ML-r2SCAN+rVV10 with HSE06 band edges gives CaGeN2(001) (I-42d) covered by BeO(11-20) (P63mc) a valence band offset ΔEv (positive if lower in CaGeN2) of -2.5 eV.

ML-DFT (r2SCAN) gives the (113) face of ReP2 (space group Pnma) a work function φ of 5.0 eV.

ML-r2SCAN+rVV10 with HSE06 band edges gives TaB(010) (Cmcm) on Si3Ge(112) (P-4m2) [diamond structure (110)] (remark: this method failed a lab check) an n-type Schottky barrier height of 0.5 eV.

ML-HSE06+SOC gives the AlAs/Ge0.84375Si0.15625 interface, pseudomorphic on InP(001) (remark: this method failed a lab check) a valence band offset ΔEv (positive if lower in Si0.15625Ge0.84375) of -1.0 eV.